Formula & Space group & Functional & Result \\
\hline
CoMgK2O4 & I-4, #82 & ML-r2SCAN+U & K_0 58 GPa \\
InGeTaS5 & P-1, #2 & ML-r2SCAN meta-GGA & static ε_r 38 \\